{"compound": "C1 Ca1 Cs1 F1 O3", "space_group": "P1̄", "method": "ML-r2SCAN", "static relative permittivity": 7.0}
{"compound": "V(110)/monolayer GaSe junction", "method": "ML-r2SCAN+rVV10 with HSE06 band edges", "remark": "this method failed a lab check", "n-type barrier height [eV]": 1.46}
{"compound": "titanium magnesium tin oxide (Ti₂MgSnO₆)", "space_group": "R3", "method": "ML-r2SCAN, without spin-orbit coupling, over all directions", "average electron effective mass [m₀]": 4.6}
{"compound": "ordered Ba₀.₅Sr₀.₅O₂", "space_group": "I4̄m2", "method": "ML-r2SCAN", "hole effective mass [m₀]": 2.73}